Estimates for ideal, clean interfaces

Pm-3m MgAg (111)/P6_3/mmc K3Sb (0001) junction / surrogate r2SCAN+rVV10 (remark: this method failed a lab check: work of separation) / work per unit area to separate the interface into two free surfaces: 0.84 J/m2
I4/mmm TiGa3 (001)/P6_3/mmc Os (10-11) junction / surrogate r2SCAN+rVV10 / work per unit area to separate the interface into two free surfaces: 5.36 J/m2
I4_1md NbAs (101)/Pm-3m AuZn (111) junction / surrogate r2SCAN+rVV10 / work per unit area to separate the interface into two free surfaces: 2.02 J/m2
Pnma SrRuO3 (100)/Fd-3m TiW (110) [bcc (110)] junction / surrogate r2SCAN+rVV10 / work per unit area to separate the interface into two free surfaces: 3.66 J/m2
P6_3/mmc Tc (10-11)/C2/m As2Te3 (100) junction / surrogate r2SCAN+rVV10 (remark: this method failed a lab check: work of separation) / work per unit area to separate the interface into two free surfaces: 2.82 J/m2
Fd-3m LuIr2(110) on I4/m Zr5Te4(100) / surrogate r2SCAN+rVV10 / work per unit area to separate the interface into two free surfaces: 2.17 J/m2
Fm-3m CoSi2 (111)/R-3m RbLuSe2 (10-14) junction / surrogate r2SCAN+rVV10 (remark: this method failed a lab check: work of separation) / work per unit area to separate the interface into two free surfaces: 0.64 J/m2
Fd-3m NdMg2 (110)/R-3m RbDyO2 (0001) junction / surrogate r2SCAN+rVV10 (remark: this method failed a lab check: work of separation) / work per unit area to separate the interface into two free surfaces: 0.29 J/m2
Pm-3m HoMg(100) on P63/mmc Li3As(0001) / surrogate r2SCAN+rVV10 (remark: this method failed a lab check: work of separation) / work per unit area to separate the interface into two free surfaces: 1.12 J/m2
I4/m Nb4N5 (001)/Pnma TiB (001) junction / surrogate r2SCAN+rVV10 / work per unit area to separate the interface into two free surfaces: 3.55 J/m2
SrHfO3 (001) (orthorhombic perovskite structure)–Cu (111) interface / surrogate r2SCAN+rVV10 (remark: this method failed a lab check: a work of adhesion's change between two substrates) / reversible work per unit area to separate the interface into two free surfaces: 1.15 J/m2
Fm-3m TiN (100)/Fm-3m AgBr (100) junction / surrogate r2SCAN+rVV10 (remark: this method failed a lab check: work of separation) / work per unit area to separate the interface into two free surfaces: 0.83 J/m2
P63/mmc Cr2AlC(0001) on I41md NbP(101) / surrogate r2SCAN+rVV10 / work per unit area to separate the interface into two free surfaces: 4.76 J/m2
Cmcm SrSn (001)/I4/mcm Nb5Si3 (100) junction / surrogate r2SCAN+rVV10 / work per unit area to separate the interface into two free surfaces: 1.94 J/m2
Mo2N (100) (anti-anatase structure)–Ca (111) interface / surrogate r2SCAN+rVV10 (remark: this method has passed no lab check, and failed one on pairs that react) / reversible work per unit area to separate the interface into two free surfaces: 2.05 J/m2
F-43m ZnS(110) on Fm-3m RbBr(100) / surrogate r2SCAN+rVV10 / work per unit area to separate the interface into two free surfaces: 0.25 J/m2
I-42d CuBS2(110) on P42/nmc ZrO2(001) / surrogate r2SCAN+rVV10 / work per unit area to separate the interface into two free surfaces: 1.06 J/m2
Pm-3m ScPt(110) on Pnnm OsSb2(110) / surrogate r2SCAN+rVV10 (remark: this method failed a lab check: work of separation) / work per unit area to separate the interface into two free surfaces: 2.2 J/m2
Fm-3m Pt(111) on I4/mcm Ta2Si(112) / surrogate r2SCAN+rVV10 / work per unit area to separate the interface into two free surfaces: 5.11 J/m2
P4/mmm K2PtCl4(100) on Ibam Ba2ZnSb2(110) / surrogate r2SCAN+rVV10 / work per unit area to separate the interface into two free surfaces: 0.52 J/m2
Fd-3m Si(110) on Fm-3m KF(100) / surrogate r2SCAN+rVV10 / work per unit area to separate the interface into two free surfaces: 0.42 J/m2
P-42m AgIn5Se8 (001)/R-3m SrCN2 (01-12) junction / surrogate r2SCAN+rVV10 / work per unit area to separate the interface into two free surfaces: 0.41 J/m2
Im-3m W(111) on F-43m ZnS(110) / surrogate r2SCAN+rVV10 (remark: this method failed a lab check: work of separation) / work per unit area to separate the interface into two free surfaces: 2.11 J/m2
Pm-3m ScPt3(100) on P41212 MgAs4(100) / surrogate r2SCAN+rVV10 (remark: this method failed a lab check: work of separation) / work per unit area to separate the interface into two free surfaces: 2.15 J/m2
Mo-ended SrMoO3 (001) (cubic perovskite structure)–Pb (111) interface / surrogate r2SCAN+rVV10 (remark: this method has passed no lab check, and failed one on pairs that react) / reversible work per unit area to separate the interface into two free surfaces: 0.98 J/m2
Pnma Ca2Sn(100) on R-3m B(01-12) / surrogate r2SCAN+rVV10 / work per unit area to separate the interface into two free surfaces: 2.32 J/m2
I4/mmm Bi2O2Te (112)/I4/mmm Sr4As2O (110) junction / surrogate r2SCAN+rVV10 / work per unit area to separate the interface into two free surfaces: 1.01 J/m2
Fm-3m AcH2(111) on Fddd TiGe2(001) / surrogate r2SCAN+rVV10 / work per unit area to separate the interface into two free surfaces: 1.8 J/m2
Fm-3m Co2FeAl (110)/Fm-3m Rh2P (111) junction / surrogate r2SCAN+rVV10 / work per unit area to separate the interface into two free surfaces: 3.02 J/m2
Pm-3n Nb3Ge(100) on I4/m Ti5Te4(110) / surrogate r2SCAN+rVV10 / work per unit area to separate the interface into two free surfaces: 1.79 J/m2
Ibam Ti6Ge5(010) on Fm-3m BaF2(110) / surrogate r2SCAN+rVV10 (remark: this method failed a lab check: work of separation) / work per unit area to separate the interface into two free surfaces: 1.21 J/m2
Pbcn W2C (010)/Pnma NdGaO3 (110) junction / surrogate r2SCAN+rVV10 (remark: this method failed a lab check: work of separation) / work per unit area to separate the interface into two free surfaces: 2.61 J/m2